LiSrVAu6 (space group P-31c) was studied in ML-HSE06, where its estimated VBM–CBM gap equals 0.00 eV.

Within ML-r2SCAN+rVV10 with HSE06 band edges, the LaSn3(111)/PdS2(001) interface (remark: this method failed a lab check) is found to have an electron injection barrier of 0.20 eV.

Within ML-r2SCAN+rVV10 with HSE06 band edges, Na(110) on C(001) (diamond structure) is found to have an electron injection barrier of 4.00 eV.

Within ML-r2SCAN, amorphous SiO2/HfO2 with a mixed-oxide dipole layer (75% Ti, 25% Pb) (remark: a learned potential made the glass; this method failed a lab check; the HfO2 is largely crystalline) is found to have a ΔVT of -0.296 V.

Within ML-r2SCAN with HSE06 band edges, a nitrogen vacancy defect (Vac_N) in triclinic SrWON2 (space group P1, no. 1) (remark: further charges may be stable) is found to have an ε(0/+) − Ev of 1.39 eV.

the In0.1875Al0.125Ga0.6875As0.625P0.375/Al0.25Ga0.75As0.875Sb0.125 heterojunction (substrate: In0.3125Ga0.6875As(110)) was studied in ML-HSE06+SOC (remark: this method failed a lab check), where its CBO (Al0.25Ga0.75As0.875Sb0.125 relative to In0.1875Al0.125Ga0.6875As0.625P0.375) equals 0.10 eV.

rhombohedral Li2InIrS4 (space group R-3m, no. 166) was studied in ML-r2SCAN, where its me* equals 0.59 m₀.

Within ML-r2SCAN+U, tetragonal NiCo2F6 (space group P42/mnm, no. 136) (remark: without LO-TO splitting) is found to have an ω_max(Γ) of 528 1/cm.

In and Zn on each other's sites in Y3Zn10InGa3Pd2 (space group C2) (charge: 0) was studied in ML-r2SCAN, where its energy cost of swapping two nearby atoms equals 0.11 eV.

a-In0.63Ga0.33Sn0.04O1.52 was studied in ML-r2SCAN+rVV10 (remark: a learned potential made the glass), where its energy of formation equals -1.85 eV/atom.

The (001) surface of MgTi3Co2Sb2O13 (space group P1) was studied in an ML model of the study of adsorption in HSE06+D4 (starting from r2SCAN's structures), where its CO adsorption energy (HSE06+D4) equals -0.44 eV.

Within an ML model of the study of adsorption in HSE06+D4 (starting from r2SCAN+rVV10's structures), the (001) face of orthorhombic MoO3 (space group P212121, no. 19) is found to have a HSE06-D4 Ead of S of 0.82 eV.

Within ML-HSE06, Ca3Ga3Ti2TaO14 (space group P321) is found to have an estimated VBM–CBM gap of 5.17 eV.

Within ML-DD-RSH-CAM, Se vacancy in Cu2AlBSe4 (space group I-4) (remark: further charges may be stable) is found to have an ε(-/0) − Ev of 1.72 eV.

The (101) surface of LaAg (space group Pnma) was studied in ML-BEEF-vdW, on RPBE's structures, where its ΔE_OOH* (BEEF-vdW) equals 1.33 eV.

Within ML-r2SCAN with HSE06 band edges, interstitial H in BaCd2GaO4F (space group I4/mcm) (in the growth that favours it most) (remark: further charges may be stable) is found to have a defect formation energy at mid-gap of 0.04 eV.

Within ML-HSE06, SrGaWO5 (space group C2/c) is found to have a high-frequency dielectric constant of 4.60.

bilayer PdCdTeO6 was studied in ML-r2SCAN+rVV10 (remark: this method failed a lab check), where its ideal work of separation equals 0.459 J/m².

Within ML-r2SCAN, the (01-15) surface of Ti3TaC4 (space group R-3m) is found to have a F adsorption energy (r2SCAN) of -1.27 eV.

Within ML-HSE06, Be2Zn4In2Te9 (space group P63mc) is found to have a high-frequency dielectric constant of 7.92.

Interstitial aluminum (Al_i) diffusion in tetragonal Ba6Al2O9 (space group I4/m, no. 87) (ion charge: 1, path: the easiest) was studied in ML-HSE06 on a learned potential's paths, where its activation energy for migration equals 1.24 eV.

The (100) face of cubic BaCa3TiP4 (space group P-43n, no. 218) was studied in ML-r2SCAN, where its γ_surf equals 0.72 J/m².

Fm-3m CaSe(100) on F-43m CdS(110) was studied in ML-r2SCAN+rVV10 (remark: this method failed a lab check), where its work of separation W_sep equals 0.52 J/m².

A sodium atom occupying a beryllium lattice site (Na_Be) in tetragonal LiBe2InTe4 (space group I-4, no. 82) was studied in an ML model of the study of a defect (r2SCAN, against HSE06's band edges) (remark: further charges may be stable), where its defect formation energy at mid-gap under the most favorable growth conditions equals 0.78 eV.